ML estimates for real and hypothetical materials (not calculations)

## Cu2Cd3Ge4S12 [I-4], Cd vacancy
ML-HSE06 results
remark: further charges may be stable
transition level above valence band (0/-1): 0.4 eV

## TmWO4Cl [R-3, rhombohedral], H_i defect
ML-r2SCAN with HSE06 band edges results
remark: further charges may be stable; 4f levels left out
transition level above valence band (0/-1): 4.0 eV

## PrInO3 [Pnma], C on O's site
ML-r2SCAN with HSE06 band edges results
remark: further charges may be stable; 4f levels left out
transition level above valence band (0/-1): 3.0 eV

## scandium orthovanadate (ScVO4) [Cmcm, orthorhombic], Si_V defect
ML-r2SCAN with HSE06 band edges results
remark: further charges may be stable
transition level above valence band (0/-1): 1.4 eV

## YSc3Se6 [P21/m], Zn on Y's site
ML-HSE06 results
remark: further charges may be stable
transition level above valence band (0/-1): 0.0 eV

## silicon diphosphate (SiP2O7) [P63/m, hexagonal], As_Si defect
ML-r2SCAN with HSE06 band edges results
remark: further charges may be stable
transition level above valence band (0/-1): 4.1 eV

## ZnTe [F-43m], Sb on Te's site
ML-r2SCAN+rVV10 with HSE06 band edges results
remark: further charges may be stable
transition level above valence band (0/-1): 0.3 eV

## potassium orthostannate (K4SnO4) [P-1, triclinic], N_O defect
ML-HSE06 results
remark: further charges may be stable
transition level above valence band (0/-1): 3.0 eV